Machine-learning estimates, not calculations

Calculations on Nb4O5(101) on a Hf2Ge(101) substrate with estimated r2SCAN+rVV10 yield a work of separation of 3.24 J/m².

Calculations on Rh(111) on a BiSe2(10-1) substrate with estimated r2SCAN+rVV10 (remark: this method failed a lab check: work of separation) yield a work of separation of 2.46 J/m².

With estimated r2SCAN+rVV10, we obtain for WP2(010) on a PbSe(100) substrate (remark: this method failed a lab check: work of separation) a work of separation of 0.53 J/m².

With estimated r2SCAN+rVV10, we obtain for R-3m PdCoO2(0001) on P-421c Pd4S(110) a work of separation of 3.83 J/m².

Calculations on CaAg(111) on an Al5C3N(0001) substrate with estimated r2SCAN+rVV10 (remark: this method failed a lab check: work of separation) yield a work of separation of 0.89 J/m².

Calculations on NbTe2(10-1) on a K3OI(100) substrate with estimated r2SCAN+rVV10 (remark: this method failed a lab check: work of separation) yield a work of separation of 0.71 J/m².

Calculations on AlB2-type YSi2(11-20) on a MgAg(111) substrate with estimated r2SCAN+rVV10 yield a work of separation of 1.63 J/m².

With estimated r2SCAN+rVV10, we obtain for P63/mmc MoS2(0001) on Cmc21 HfGeTe4(010) a work of separation of 0.2 J/m².